ML-r2SCAN+U+rVV10 predicts that RbAsMnCl6 (P-31c) has a mean electron effective mass of 3.4 electron masses.
ML-r2SCAN+rVV10 with HSE06 band edges predicts that a NbBO₄(100)/CeO₂(111) junction has a valence offset (film less substrate) of -0.01 eV.
ML-r2SCAN+rVV10 with HSE06 band edges gives a BAs(111)A/HfSiO₄(101) junction a valence offset (film less substrate) of 4.28 eV.
ML-DFT-r2SCAN gives Pd₅Al₂ (C2/c, No. 15) a plasma frequency of 4.20 eV.
ML-r2SCAN+rVV10 predicts that Ba₁₈Mn₂FePt₃S₇ (P3m1, No. 156) has an estimated band gap of 0.00 eV.
ML-DFT-r2SCAN predicts that Nb₆SnSe (Pmma, No. 51) has an estimated band gap of 0.00 eV.
ML-r2SCAN with hybrid band edges gives the SiN₁.₀₄O₀.₄₄/monolayer MoTe₂ insulator-semiconductor interface (remark: a learned potential made the glass; this method failed a lab check) an electron barrier of 1.74 eV.
ML-DFT-HSE06 predicts that amorphous Sb68Al29Mg3 oxynitride with 36% N (remark: a learned potential made the glass) has an estimated gap with tail states of 2.73 eV.
ML-r2SCAN+rVV10 with HSE06 band edges predicts that Fm-3m CaS(100) on Fm-3m HfO2(110) has a valence offset (film less substrate) of 1.53 eV.
ML-DFT-HSE06 gives amorphous Si–Al–Y–O–N (23 at.% Si, 7.7 at.% Al, 7.7 at.% Y, 47.5 at.% O and 14.2 at.% N) (remark: a learned potential made the glass) an estimated gap with tail states of 4.69 eV.
ML-DFT-HSE06 gives TlMnF₄ (C2/c, No. 15) an estimated band gap of 3.36 eV.
ML-r2SCAN+rVV10 gives amorphous Si66Li27Ge7 oxide (remark: a learned potential made the glass) a Young's modulus of 65 GPa.
ML-r2SCAN+rVV10 gives an isolated Mg solute atom in bismuth (Bi) (R-3m, No. 166) a heat of solution from its element of 0.38 eV.
an ML model of a dielectric-dependent hybrid + SOC gives K0.5Ag0.5Nb0.5Sb0.5O3/Y0.5Bi0.5ScO3 on SrTiO3(001) (remark: this method failed a lab check) an electron barrier from the first layer into the second of 0.92 eV.
ML-DFT-r2SCAN gives Ca₃Zn₈Al₃ (Pnma, No. 62) a plasma frequency of 3.55 eV.
ML-HSE06 + SOC gives the Al₀.₇₅Ga₀.₂₅As₀.₃₇₅Sb₀.₆₂₅–InP₀.₈₁₂₅As₀.₁₈₇₅ heterointerface (substrate: InAs₀.₄₃₇₅P₀.₅₆₂₅(001)) (remark: this method failed a lab check) an electron barrier from the first layer into the second of -0.86 eV.
an ML model of a dielectric-dependent hybrid + SOC predicts that the BiGaO₃–LaGa₀.₇₅Al₀.₂₅O₃ heterointerface (substrate: LSAT(001)) (remark: this method failed a lab check) has an electron barrier from the first layer into the second of 1.46 eV.
ML-r2SCAN+rVV10 predicts that amorphous Si60Ta24Zr16 oxide (remark: a learned potential made the glass) has a Young's modulus of 70 GPa.
ML-r2SCAN+rVV10 predicts that the (211) surface of LiY4Ge4SbO16 (Ibam) has an ionization potential of 5.61 eV.
ML-DFT-r2SCAN predicts that HfC/Ge(110) has an interface energy of 0.90 J/m².
ML-DFT-r2SCAN predicts that CaYAg₃Rh₂ (Aea2, No. 41) has a shear modulus of 35.0 GPa.
ML-r2SCAN+rVV10 gives the RuSi(110) (caesium chloride structure)–CuPd(110) interface (remark: this method failed a lab check) a work of separation of 3.67 J/m².
ML-r2SCAN+rVV10 predicts that Rb₃SbO₄ (Cmcm, No. 63) (remark: without LO-TO splitting) has a highest zone-center phonon frequency of 732 cm⁻¹.
ML-r2SCAN+rVV10 with HSE06 band edges predicts that Fm-3m Rb2O(100) on Fm-3m BaO(100) has a valence offset (film less substrate) of 1.00 eV.
ML-DFT-r2SCAN predicts that BaP2TeS8 (R-3) has a mean lattice thermal conductivity with one isotope of each element at 300 K by the Boltzmann equation in r2SCAN of 0.93 W/(m K).
ML-r2SCAN+rVV10 predicts that YZrSi₆BiS₁₃ (P1, No. 1) has a formation energy of -0.92 eV per atom.
ML-r2SCAN+rVV10 gives Fm-3m Ag(110) on I-42d CuZrS2(110) (remark: this method failed a lab check) a work of separation of 1.22 J/m².
ML-DFT-r2SCAN gives CaHgZn₂ (I4/mmm, No. 139) a bulk modulus of 51.7 GPa.
ML-DD-RSH-CAM gives Bi incorporated on the As sublattice in copper(I) hexafluoroarsenate (CuAsF₆) (R-3, No. 148) (remark: further charges may be stable) a transition level above valence band (+1/0) of 1.65 eV.
ML-RPBE gives the Th₂Sn₅Te₈(100) surface (Pmm2, No. 25) an adsorption energy of C by RPBE of 4.04 eV.
ML-r2SCAN+rVV10 gives Cs2Ca2US6 (C2/m) a shear modulus of 16.0 GPa.
ML-r2SCAN+rVV10 predicts that SrDyCuSe₃ (Cmcm, No. 63) (remark: 4f levels left out) has an estimated band gap of 1.30 eV.